calcium iron scandium oxide Ca2FeScO5 [#8]; ML-r²SCAN+U; heat of formation: -3.0 eV per atom